Li$_{2}$Al$_{3}$AsS$_{4}$ (I-4m2) | ML-r2SCAN and r2SCAN+rVV10 | electronic contribution to the dielectric constant: 4.66
BaAu$_{2}$Al$_{2}$ (I4/mmm) | ML-r2SCAN | plasma energy: 5.10 eV
Ru(0001) on CaMoO4(001) (scheelite structure) | ML-r2SCAN+rVV10 with HSE06 band edges | electron Schottky barrier: 0.82 eV
CaZr$_{0.75}$Sn$_{0.25}$O$_{3}$/NaNbO$_{3}$ (substrate: LSAT(001)) | an ML model of a dielectric-dependent hybrid + SOC (remark: this method failed a lab check) | valence band step from NaNbO$_{3}$ to CaZr$_{0.75}$Sn$_{0.25}$O$_{3}$: -0.27 eV